Task: estimate the ML-r2SCAN+rVV10 result for SbCrSe2 [R-3m].
Answer: log moment slope with log volume 0.4

Task: estimate the ML-r²SCAN result for LaCo2Cu3 [P6/mmm].
Answer: Poisson ratio 0.33

Q: What does ML-r²SCAN give for PbBi2Se4 [R-3m]?
A: The elastic constant (C33) is 43 GPa.

Q: What does ML-r2SCAN+SOC give for C2H2BrN3Zn [P21/c]?
A: The conduction spin splitting is 0 meV.

Task: estimate the ML-r²SCAN result for Ca6SnGeSb2O14 [Cccm].
Answer: elastic constant (C44) 51 GPa

Task: estimate the ML-r2SCAN+rVV10 shifted to the HSE06 gap result for Ca6Se5 [C2/m].
Answer: birefringence at 589 nm 0.17

Task: estimate the ML-r2SCAN+rVV10 result for La2Te3 [P21/m].
Answer: estimated gap slope with log volume 3.0 eV

Task: estimate the ML-r2SCAN+U and HSE06 result for Ba2CoF6 [I4/mmm].
Answer: strongest infrared line 224 cm-1

Task: estimate the ML-r2SCAN+rVV10 result for BeZn3SnPd2O10 [P21].
Answer: gap slope with pressure 10 meV/GPa

Task: estimate the ML-r²SCAN result for Na8SnO6 [R-3].
Answer: highest longitudinal phonon frequency at gamma 558 cm-1

Q: What does ML-r²SCAN give for BaZnAl4O8 [Imm2]?
A: The largest shear d is 12 pC/N.

Q: What does ML-r2SCAN+SOC give for Cs3Cd2SbO6 [P1]?
A: The r2SCAN gap with the coupling is 2.1 eV.

Q: What does ML-r2SCAN+U give for Mn3In5Co2I10F15 [C2/c]?
A: The Debye temperature is 175 K.

Task: estimate the ML-r²SCAN result for Ba5Tm10Th2MgAu6 [P4/mmm].
Answer: Debye temperature 160 K

Task: estimate the ML-r²SCAN result for CuPtO4 [Pmma].
Answer: density 8.7 g/cm³

Q: What does ML-HSE06 give for Sc4SiGe6Se3S5 [I-42d]?
A: The estimated least direct gap is 1.0 eV.

Task: estimate the ML-r²SCAN result for ScNb4B2MoRu [I-4].
Answer: volume 15 Å³/atom

Q: What does ML-r²SCAN give for MgHfSnC [P-3m1]?
A: The least unscreened plasma energy over polarisations is 1.4 eV.

Task: estimate the ML-r²SCAN result for Zr6CoSiC5 [P1].
Answer: permittivity at 633 nm (ε2) 18

Q: What does ML-HSE06 give for F on S's site in Y2AlRhS6 [P21/c] (remark: further charges may be stable)?
A: The transition level below conduction band (+1/0) is 0.4 eV.

Q: What does ML-r2SCAN+rVV10 and r2SCAN give for CsNdS2 [R-3m]?
A: The total infrared intensity is 1568 km/mol.

Task: estimate the ML-r²SCAN result for CaMgIrO6 [P-31c].
Answer: vibrational free energy (1000 K) -212 meV/atom

Q: What does ML-r²SCAN give for BaCu2 [P3m1]?
A: The permittivity at 633 nm (ε2) is 10.

Task: estimate the ML-r²SCAN result for GdAu3O6 [P3121].
Answer: cohesive energy 4.2 eV/atom